Properties predicted by machine learning for materials that may not exist

We ran ML-r2SCAN on CsPrPtO₃ [C2/m, #12] and found that its mean electron mass is 0.51 m_e. We ran ML-r²SCAN+U on KSr₂VO₆ [P2₁/c, #14] and found that its mean electron mass is 11.8 m_e. When gallium(III) telluride [R3, #146] is calculated with ML-r²SCAN+rVV10, the mean electron mass is 0.43 m_e. When NaIn₄Ag₃F₁₆ [I4₁/amd, #141] is calculated with ML-r2SCAN, the mean electron mass is 0.47 m_e. We ran ML-r2SCAN on KMg(NH)(NH₂) [Pnma, #62] and found that its mean electron mass is 0.41 m_e. We ran ML-r²SCAN+rVV10 on Y(SeH)₂I [P2₁/m, #11] and found that its mean electron mass is 0.80 m_e. We ran ML-r²SCAN+rVV10 on Sr₆As₃N [R3̄, #148] and found that its mean electron mass is 0.230 m_e. We ran ML-r²SCAN+rVV10 on NaBa₄Ge₃S₁₀F [P6₃, #173] and found that its mean electron mass is 0.74 m_e. We ran ML-r²SCAN+rVV10 on Ba6RhAs2Cl3 [C2/m] and found that its mean electron mass is 1.73 m_e. We ran ML-r2SCAN on BaCa₂V₂O₈ [R3̄m, #166] and found that its mean electron mass is 3.1 m_e. When CsK₂AlO₃ [C2/m, #12] is calculated with ML-r2SCAN, the mean electron mass is 0.43 m_e. When Mg30TiVO32 [P4/mmm] is calculated with ML-r²SCAN+U, the mean electron mass is 0.38 m_e. We ran ML-r2SCAN on BaMg(TeO₃)₂ [Pnma, #62] and found that its mean electron mass is 1.76 m_e. When Gd(SH)2Cl [P21/m] is calculated with ML-r²SCAN+rVV10, the mean electron mass is 2.30 m_e. We ran ML-r2SCAN on Cs₅RbZnF₈ [C2/m, #12] and found that its mean electron mass is 0.49 m_e. We ran ML-r2SCAN on RbPC4N4 [I41/a] and found that its mean electron mass is 9.7 m_e. We ran ML-r²SCAN+U on Na₂CrBr₄ [C2/m, #12] and found that its mean electron mass is 4.2 m_e. When Sr₃RuO₅ [Pnma, #62] is calculated with ML-r2SCAN, the mean electron mass is 12.2 m_e. We ran ML-r²SCAN+rVV10 on Rb₂MoO₂S₂ [C2/c, #15] and found that its mean electron mass is 2.05 m_e. We ran ML-r2SCAN on CsCaScF₆ [Imma, #74] and found that its mean electron mass is 4.0 m_e. We ran ML-r²SCAN+rVV10 on RbNaLa2Br8 [P2/m] and found that its mean electron mass is 27.6 m_e. We ran ML-r²SCAN+rVV10 on C₁₄H₁₁NdN₂O₁₁ [P321, #150] and found that its mean electron mass is 7.9 m_e. When C₁₈H₁₈N₄CuO₆ [P1̄, #2] is calculated with ML-r²SCAN+rVV10, the mean electron mass is 21.7 m_e. We ran ML-r²SCAN+rVV10 on La₃Sb₅Te₁₂ [R3m, #160] and found that its mean electron mass is 0.47 m_e. When C₁₃H₁₀ClNO₂ [P1̄, #2] is calculated with ML-r²SCAN+rVV10, the mean electron mass is 6.9 m_e. We ran ML-r²SCAN+rVV10 on Rb₂HfSb₂S₆ [Pmma, #51] and found that its mean electron mass is 0.60 m_e. We ran ML-r²SCAN+U on FeVW₂O₈ [P2/c, #13] and found that its mean electron mass is 5.8 m_e. We ran ML-r²SCAN+rVV10 on CuBeAlTe3 [Cm] and found that its mean electron mass is 0.43 m_e. When Bi₂PbS₄ [R3̄m, #166] is calculated with ML-r²SCAN, over all directions, the mean electron mass is 0.268 m_e. We ran ML-r²SCAN+rVV10 on Sr₂HOBr [P3m1, #156] and found that its mean electron mass is 0.83 m_e. We ran ML-HSE06+SOC on Ca₂Sc₂O₅ [P1̄, #2] and found that its mean electron mass is 1.28 m_e. We ran ML-r²SCAN, over all directions on SnBiSe [P2₁/c, #14] and found that its mean electron mass is 0.220 m_e.